Surrogate-model predictions

According to ML-hybrid DFT (HSE06), a Ge dopant on a Ga site complexed with the Na interstitial in monoclinic Ga2O3 has a pair binding energy (Fermi level at the host's own trapped hole's level, isolated defects minus complex) of -0.37 eV. According to ML-estimated hybrid DFT (HSE06), a single vacancy complexed with the Ni interstitial in diamond cubic Si in Fd-3m has a pair binding energy ((V_Si-Ni_i)′′ formed from V_Si′′ + Ni_i^{×}, isolated defects minus complex) of 1.5 eV. According to ML-predicted hybrid DFT (HSE06), Bi on C's site next to Si on C's site in 4H-SiC in P63mc has a pair binding energy ((Bi_C-Si_C)^{•••} formed from Bi_C^{••} + Si_C^{•}, isolated defects minus complex) of 0.05 eV. At the ML-hybrid DFT (HSE06) level, a Ge dopant on an Al site complexed with a W dopant on an Al site in α-Al2O3 in R-3c shows a pair binding energy (Fermi energy at mid-gap, isolated defects minus complex) of -0.35 eV. At the surrogate hybrid DFT (HSE06) level, an As dopant on a N site complexed with an Y dopant on an Al site in wurtzite AlN in P63mc shows a pair binding energy (neutral defects, isolated defects minus complex) of -0.19 eV. At the ML-estimated hybrid DFT (HSE06) level, a K dopant on a Hf site complexed with the O self-interstitial in o-HfO2 in Pca21 shows a pair binding energy ((K_Hf-O_i)′′′ formed from K_Hf′′′ + O_i^{×}, isolated defects minus complex) of 0.93 eV. According to ML-predicted hybrid DFT (HSE06), a Nb dopant on a Si site complexed with a P dopant on a N site in β-Si3N4 has a pair binding energy ((Nb_Si-P_N)^{•} formed from Nb_Si^{•} + P_N^{×}, isolated defects minus complex) of 0.36 eV. According to surrogate hybrid DFT (HSE06), a Ge dopant on a Hf site complexed with a W dopant on a Hf site in ordered Hf0.5Zr0.5O2 in Pc (an ordered alloy) has a pair binding energy ((Ge_Hf-W_Hf)^{•} formed from Ge_Hf^{×} + W_Hf^{•}, isolated defects minus complex) of 0.26 eV. At the ML-predicted hybrid DFT (HSE06) level, B on Zn's site next to Si on In's site in InGaZnO4 in P2/m (an ordered alloy) shows a pair binding energy ((B_Zn-Si_In)^{••} formed from B_Zn^{•} + Si_In^{•}, isolated defects minus complex) of 0.02 eV. According to ML-predicted hybrid DFT (HSE06), a Na dopant on an In site complexed with the O vacancy in bixbyite In2O3 in Ia-3 has a pair binding energy ((Na_In-V_O)^{×} formed from Na_In′′ + V_O^{••}, isolated defects minus complex) of 2.06 eV. At the ML-hybrid DFT (HSE06) level, a Ca dopant on a Si site complexed with the Cr interstitial in α-quartz SiO2 in P3221 shows a pair binding energy ((Ca_Si-Cr_i)^{••} formed from Ca_Si^{×} + Cr_i^{••}, isolated defects minus complex) of 2.48 eV. According to estimated hybrid DFT (HSE06), Bi on Ge's site next to vanadium (V, which isn't a vacancy) on Ge's site in diamond-cubic Ge in Fd-3m has a pair binding energy ((Bi_Ge-vanadium_Ge)^{×} formed from Bi_Ge^{•} + vanadium_Ge′, isolated defects minus complex) of 0.77 eV.